# Approximate values from a learned model for possibly hypothetical materials

We ran ML-HSE on Ni at the Ge position in monoclinic Al₂MgGeN₄ (space group Pc) (remark: further charges may be stable) and found that its E(1-/0) - E_VBM is 1.50 eV.